Task: estimate the ML-r2SCAN meta-GGA result for a neutral vacancy on the S sublattice in Bi₂Cu₂O₂MoS (P4mm) (S-rich chemical potentials).
Answer: formation energy E_f 2.66 eV

Q: What does ML-r2SCAN meta-GGA give for a neutral vacancy on the N sublattice in ZnSrSi₂N₄ (I4̄) (N-rich chemical potentials)?
A: The formation energy E_f is 4.54 eV.

Task: estimate the ML-r2SCAN meta-GGA result for a neutral vacancy on the Cd sublattice in CdCu₃O₄ (P3m1) (Cd-rich chemical potentials).
Answer: formation energy E_f 2.86 eV

Task: estimate the ML-r2SCAN meta-GGA result for a neutral Au vacancy in RhAu3Sb2 (Pm) (Au-rich).
Answer: formation energy E_f 0.20 eV

Q: What does ML-r2SCAN meta-GGA give for a neutral K vacancy in K2HfSi3O9 (P63/m) (K-rich)?
A: The formation energy E_f is 5.80 eV.

Q: What does ML-r²SCAN+rVV10 give for a neutral Y vacancy in YAlSiTe (P3m1) (Y-rich)?
A: The formation energy E_f is 4.95 eV.

Task: estimate the ML-B3LYP result for a neutral O vacancy in TlSr2InV2O10 (P-1) (O-rich).
Answer: formation energy E_f 1.72 eV

Q: What does ML-r2SCAN meta-GGA give for a neutral vacancy on the Nb sublattice in Nb₄CuAs (P4/mcc) (Nb-rich chemical potentials)?
A: The formation energy E_f is 2.39 eV.

Task: estimate the ML-r²SCAN+rVV10 result for a neutral vacancy on the Ba sublattice in LiBaScSe₃ (P2₁) (Ba-rich chemical potentials).
Answer: formation energy E_f 6.75 eV

Task: estimate the ML-r2SCAN meta-GGA result for a neutral vacancy on the Pd sublattice in LaNb₄Pd₄ (I4/m) (Pd-rich chemical potentials).
Answer: formation energy E_f 2.41 eV

Task: estimate the ML-r2SCAN meta-GGA result for a neutral vacancy on the vanadium sublattice in Mg₄V₂O₉ (P2₁) (V-rich chemical potentials).
Answer: formation energy E_f 12.83 eV

Q: What does ML-r2SCAN meta-GGA give for a neutral vacancy on the O sublattice in SnMoO₄ (I4₁/a) (O-rich chemical potentials)?
A: The formation energy E_f is 4.27 eV.

Q: What does ML-r²SCAN+rVV10 give for a neutral vacancy on the Ag sublattice in AgGaBiTe (R3m) (Ag-rich chemical potentials)?
A: The formation energy E_f is 0.17 eV.

Task: estimate the ML-r2SCAN meta-GGA result for a neutral vacancy on the Ge sublattice in Pt₃Ge₂ (P4/mbm) (Ge-rich chemical potentials).
Answer: formation energy E_f 0.58 eV

Q: What does ML-r2SCAN meta-GGA give for a neutral O vacancy in Zn3Cr2O8 (Cmce) (O-rich)?
A: The formation energy E_f is 3.19 eV.

Task: estimate the ML-r2SCAN meta-GGA result for a neutral vacancy on the Zr sublattice in Zr₃₃GeC₁₄ (F222) (Zr-rich chemical potentials).
Answer: formation energy E_f 2.58 eV

Task: estimate the ML-r2SCAN meta-GGA result for a neutral vacancy on the N sublattice in Ca₂N₂S (P1̄) (N-rich chemical potentials).
Answer: formation energy E_f 1.60 eV

Q: What does ML-r²SCAN+rVV10 give for a neutral Te vacancy in RbIn2SbTe2 (I-4m2) (Te-rich)?
A: The formation energy E_f is 2.34 eV.

Task: estimate the ML-r2SCAN meta-GGA result for a neutral vacancy on the N sublattice in CdZr₆N₄ (Cmcm) (N-rich chemical potentials).
Answer: formation energy E_f 3.70 eV

Task: estimate the ML-r2SCAN meta-GGA result for a neutral vacancy on the Sn sublattice in CrMnNi₄Sn₂ (R3̄m) (Sn-rich chemical potentials).
Answer: formation energy E_f 1.77 eV

Q: What does ML-r2SCAN meta-GGA give for a neutral vacancy on the Zn sublattice in BeZnSeS (P4̄m2) (Zn-rich chemical potentials)?
A: The formation energy E_f is 3.92 eV.

Task: estimate the ML-r2SCAN meta-GGA result for a neutral vacancy on the N sublattice in ZnZr₄N₃ (P6₃/mmc) (N-rich chemical potentials).
Answer: formation energy E_f 3.68 eV

Q: What does ML-HSE06 hybrid DFT give for a neutral S vacancy in ZnAlMoS4 (Pmna) (S-rich)?
A: The formation energy E_f is 3.58 eV.

Task: estimate the ML-r2SCAN meta-GGA result for a neutral vacancy on the O sublattice in SnSm₂ZrO₇ (Imma) (O-rich chemical potentials).
Answer: formation energy E_f 4.58 eV